Sr2CoBrO6 in R3
functional: ML-r2SCAN+U
shear modulus: 38 GPa

monoclinic AlCaO6SiY in Pc
functional: ML-r2SCAN+U
shear modulus: 129 GPa

rhombohedral Ba2I12PbRb6 in R-3
functional: ML-DFT (r2SCAN)
shear modulus: 5 GPa

orthorhombic Ag12As4Li8P6Sr5 in Cmmm
functional: ML-DFT (r2SCAN)
shear modulus: 37 GPa

monoclinic GeO4Th3 in P2
functional: ML-DFT (r2SCAN)
shear modulus: 60 GPa

Sr2La7Ga3Co2Ni2 in R-3m
functional: ML-r2SCAN+rVV10
shear modulus: 16 GPa

orthorhombic Ag2CaGeTe4 in I222
functional: ML-r2SCAN+rVV10
shear modulus: 9 GPa

Eu2CaCoLi2F14 in C2/c
functional: ML-r2SCAN+U
shear modulus: 31 GPa

orthorhombic Au3Na2Sn5 in Cmc2_1
functional: ML-DFT (r2SCAN)
shear modulus: 19 GPa

C15H11FO in Cc
functional: ML-r2SCAN+rVV10
shear modulus: 5 GPa

NiTi2NbN4 in P4/nmm
functional: ML-DFT (r2SCAN)
shear modulus: 165 GPa

monoclinic Ba2Ga4Pr2Se10Te in Cc
functional: ML-DFT (r2SCAN)
shear modulus: 19 GPa

CAlTi6 in P4/mmm
functional: ML-DFT (r2SCAN)
shear modulus: 65 GPa

triclinic BLiO5Te in P-1
functional: ML-DFT (r2SCAN)
shear modulus: 74 GPa

Li2Hf15In2Ga6 in R-3m
functional: ML-r2SCAN+rVV10
shear modulus: 60 GPa

RuZr3O8 in Immm
functional: ML-DFT (r2SCAN)
shear modulus: 95 GPa